{"compound": "Mn2FeGeO6", "space_group": "#33", "system": "neutral vacant O site, O-rich", "method": "ML-r²SCAN+U", "defect formation energy [eV]": 3.46}
{"compound": "Ti0.6Tb0.4O1.8/GaN interface", "method": "ML-r²SCAN with hybrid band edges", "remark": "a learned potential made the glass; this method failed a lab check; 4f levels left out", "conduction band offset of Ti0.6Tb0.4O1.8 with respect to GaN [eV]": 0.96}
{"compound": "MgZn7Se8", "space_group": "#216", "system": "substitutional Al on the Mg site", "method": "ML-HSE06", "remark": "further charges may be stable", "donor level (1+/0) above Ev [eV]": 2.50}
{"compound": "BaSc2Te4", "space_group": "#62", "system": "substitutional I on the Te site", "method": "ML-HSE06", "remark": "further charges may be stable", "donor level (1+/0) above Ev [eV]": 1.02}
{"compound": "Al–Y–Ti–O glass (24.7 at.% Al, 10.6 at.% Y, 3.9 at.% Ti and 60.8 at.% O)", "method": "ML-r²SCAN+rVV10", "remark": "a learned potential made the glass", "density [g/cm^3]": 3.88}
{"compound": "Li3Gd6ReOs2O18", "space_group": "#166", "method": "ML-r2SCAN", "G-modulus [GPa]": 65}
{"compound": "Rb3KAl4F16(112)", "space_group": "#81", "system": "from the bulk band edges", "method": "ML-HSE06", "ionization potential [eV]": 10.52}
{"compound": "C30H44N2O4", "space_group": "#2", "system": "H and N on each other's sites, charge: 0", "method": "ML-r2SCAN", "ΔE for site exchange of a nearby atom pair [eV]": 1.19}